# ML estimates for materials that may not exist (not calculations)

film of crystalline IrTa on amorphous Al2O3
functional: ML-r²SCAN
remark: a learned potential made the glass
work of adhesion W_ad for rigid separation: 3.35 J/m^2